radium tin vanadium oxide RaSnV<sub>2</sub>O<sub>8</sub> (space group P-3) / ML-r²SCAN shifted to the HSE06 gap / zero-frequency electronic birefringence Δn(0): 0.035
LaReO<sub>4</sub>(CO<sub>3</sub>) (space group Pca2<sub>1</sub>) / ML-r²SCAN+rVV10 shifted to the HSE06 gap / zero-frequency electronic birefringence Δn(0): 0.043
sodium silver fluoride Na<sub>3</sub>AgF<sub>6</sub> (space group P2<sub>1</sub>/c) / ML-r²SCAN+U shifted to the HSE06 gap / zero-frequency electronic birefringence Δn(0): 0.0158
sodium gadolinium uranium nitride Na<sub>6</sub>Gd<sub>2</sub>UN<sub>6</sub> (space group P-31m) / ML-r²SCAN shifted to the HSE06 gap / zero-frequency electronic birefringence Δn(0): 0.32
C<sub>10</sub>H<sub>13</sub>BiCl<sub>2</sub>O<sub>2</sub> (space group P-1) / ML-r²SCAN+rVV10 shifted to the HSE06 gap / zero-frequency electronic birefringence Δn(0): 0.151
K<sub>2</sub>HfBr<sub>3</sub>ClF<sub>2</sub> (space group Pmmn) / ML-r²SCAN+rVV10 shifted to the HSE06 gap / zero-frequency electronic birefringence Δn(0): 0.114
rubidium cesium cobalt fluoride Rb<sub>2</sub>CsCoF<sub>6</sub> (space group Immm) / ML-r²SCAN+U shifted to the HSE06 gap / zero-frequency electronic birefringence Δn(0): 0.0164
barium gallium niobium oxide BaGaNbO<sub>5</sub> (space group C2/c) / ML-r²SCAN shifted to the HSE06 gap / zero-frequency electronic birefringence Δn(0): 0.051
gadolinium indium oxide GdIn<sub>3</sub>O<sub>6</sub> (space group R3) / ML-r²SCAN shifted to the HSE06 gap / zero-frequency electronic birefringence Δn(0): 0.0233
CPO2NF2 (space group I-4) / ML-r²SCAN+rVV10 shifted to the HSE06 gap / zero-frequency electronic birefringence Δn(0): 0.142
Na3Zn4Ag5F16 (space group Cmmm) / ML-r²SCAN shifted to the HSE06 gap / zero-frequency electronic birefringence Δn(0): 0.0077
K<sub>2</sub>MgHBr<sub>5</sub> (space group Cmc2<sub>1</sub>) / ML-r²SCAN+rVV10 shifted to the HSE06 gap / zero-frequency electronic birefringence Δn(0): 0.046
KScS4 (space group P4/nbm) / ML-r²SCAN+rVV10 shifted to the HSE06 gap / zero-frequency electronic birefringence Δn(0): 0.46
potassium barium scandium chloride KBaScCl<sub>6</sub> (space group P4<sub>2</sub>/n) / ML-r²SCAN+rVV10 shifted to the HSE06 gap / zero-frequency electronic birefringence Δn(0): 0.0109
C<sub>6</sub>H<sub>14</sub>Bi<sub>2</sub>I<sub>8</sub>N<sub>2</sub>O<sub>4</sub>S<sub>2</sub> (space group P2<sub>1</sub>) / ML-r²SCAN+rVV10 shifted to the HSE06 gap / zero-frequency electronic birefringence Δn(0): 0.083
tungsten aluminum oxide WAl<sub>2</sub>O<sub>6</sub> (space group C2/c) / ML-r²SCAN shifted to the HSE06 gap with spin–orbit coupling / zero-frequency electronic birefringence Δn(0): 0.100
strontium manganese tin oxide SrMn<sub>2</sub>SnO<sub>6</sub> (space group R3) / ML-r²SCAN+U shifted to the HSE06 gap / zero-frequency electronic birefringence Δn(0): 0.072
Na<sub>3</sub>GdAlInSe<sub>6</sub> (space group C2/m) / ML-r²SCAN+rVV10 shifted to the HSE06 gap / zero-frequency electronic birefringence Δn(0): 0.157
AgP<sub>2</sub>O<sub>6</sub> (space group C2/c) / ML-r²SCAN shifted to the HSE06 gap / zero-frequency electronic birefringence Δn(0): 0.45
thallium neptunium gold sulfide Tl<sub>2</sub>NpAuS<sub>4</sub> (space group P2/m) / ML-r²SCAN+rVV10 shifted to the HSE06 gap / zero-frequency electronic birefringence Δn(0): 0.39
Cd<sub>2</sub>MnAsO<sub>6</sub> (space group P1) / ML-r²SCAN+U shifted to the HSE06 gap / zero-frequency electronic birefringence Δn(0): 0.152
rubidium silver bromide Rb<sub>4</sub>AgBr<sub>5</sub> (space group I4) / ML-r²SCAN+rVV10 shifted to the HSE06 gap / zero-frequency electronic birefringence Δn(0): 0.0086
LaH<sub>3</sub>C<sub>7</sub>O<sub>3</sub> (space group P-1) / ML-r²SCAN+rVV10 shifted to the HSE06 gap / zero-frequency electronic birefringence Δn(0): 0.44
Rb<sub>6</sub>AlIn<sub>3</sub>Fe<sub>2</sub>O<sub>12</sub> (space group P2/c) / ML-r²SCAN shifted to the HSE06 gap / zero-frequency electronic birefringence Δn(0): 0.053
Gd<sub>5</sub>As<sub>2</sub>O<sub>10</sub>I (space group C2/m) / ML-r²SCAN shifted to the HSE06 gap / zero-frequency electronic birefringence Δn(0): 0.078
Eu4AlBP4Br2 (space group C2/m) / ML-r²SCAN shifted to the HSE06 gap / zero-frequency electronic birefringence Δn(0): 0.213
Lu<sub>3</sub>ZrSe<sub>2</sub>S<sub>6</sub> (space group P1) / ML-r²SCAN shifted to the HSE06 gap / zero-frequency electronic birefringence Δn(0): 0.37
FrNa2PS4 (space group I-42m) / ML-r²SCAN+rVV10 shifted to the HSE06 gap / zero-frequency electronic birefringence Δn(0): 0.0148
TbAg5Te4 (space group No. 66) / ML-r²SCAN+rVV10 shifted to the HSE06 gap / zero-frequency electronic birefringence Δn(0): 0.158
CaAgPS<sub>4</sub> (space group I-4) / ML-r²SCAN+rVV10 shifted to the HSE06 gap / zero-frequency electronic birefringence Δn(0): 0.094
magnesium platinum nitride MgPtN<sub>2</sub> (space group P2<sub>1</sub>/c) / ML-r²SCAN shifted to the HSE06 gap / zero-frequency electronic birefringence Δn(0): 0.49
Ge<sub>16</sub>H<sub>10</sub>BrNO<sub>2</sub> (space group P-1) / ML-r²SCAN+rVV10 shifted to the HSE06 gap / zero-frequency electronic birefringence Δn(0): 0.259